CdHgGe₂As₄ (I4̄) by ML-r²SCAN => electronic contribution to the dielectric constant 19
La8SmY7C16O48 (P1) by ML-HSE => electronic contribution to the dielectric constant 3.3
Zn₂Hg₂Te₂SeS (P1̄) by ML-HSE => electronic contribution to the dielectric constant 8
Mg₂ZnWN₄ (Pmn2₁) by ML-r²SCAN => electronic contribution to the dielectric constant 5.1
CoTeO3 (Pnma) by ML-r²SCAN+U and HSE06 => electronic contribution to the dielectric constant 4.9
Al₂W₂O₉ (P1̄) by ML-HSE => electronic contribution to the dielectric constant 3.8
DyMn₂O₅ (I4̄c2) by ML-HSE06, on the structure from r²SCAN+U => electronic contribution to the dielectric constant 5.2
BaSn4(PO4)6 (R-3) by ML-r²SCAN => r2SCAN electronic dielectric constant 2.8
Bi₂InRhO₆ (P2₁/c) by ML-PBE0 => electronic contribution to the dielectric constant 6.4
In₆Te₂Au₄Br₃Cl₁₅ (Cm) by ML-HSE => electronic contribution to the dielectric constant 3.8
PdHf₂₄Ti₇O₆₄ (Cm) by ML-r²SCAN => electronic contribution to the dielectric constant 5.1
La2BiFeO7 (Imma) by ML-HSE => electronic contribution to the dielectric constant 5.0